Estimates, from a fitted model

For each compound: ML-estimated bulk modulus [gigapascals]; ML-estimated Debye temperature [K]; ML-estimated thermal conductivity [W m⁻¹ K⁻¹]; ML-estimated volume per atom [Å³]
ScAu₃ intermetallic: 134 220 52 17.46
Ce₀.₀₉Nd₀.₉₁VO₄ (cerium neodymium vanadium oxide): 116 390 6.0 14.52
HgGa₂H₈ (mercury gallium hydride): 9.7 180 2.52 14.35
Ni2Mo3C0.37N0.63: 343 510 10.9 12.11
Gd₃ScAs₄ (gadolinium scandium arsenide): 80 300 3.23 23.9
HfKAs4: 33.1 200 2.17 25.3
Er2Ge4CN6: 120 440 4.78 13.62
Al₀.₀₁₄₁SiNi₀.₀₀₀₉C₁.₀₁₇: 212 1100 196 10.41
SrPrMg₂Sb₂As: 45.3 260 1.69 28.7
Ba3Mo0.9Cr0.1NbO8.5 (R-3m): 71 320 1.18 15.42
Ti₃N₀.₂Ni₀.₈: 143 400 3.55 15.16
RbAg3(RhS3)2: 55 200 0.66 20.7
LaAuAs (lanthanum gold arsenide): 86 240 1.67 23.5
Tb₂Mn₄Cl₄O₁₉: 48.9 330 2.15 14.54
Mo₅SiAs₂: 234 430 15.9 14.99
Ti₄Fe₂O₁₁ (titanium iron oxide): 180 620 5.0 11.41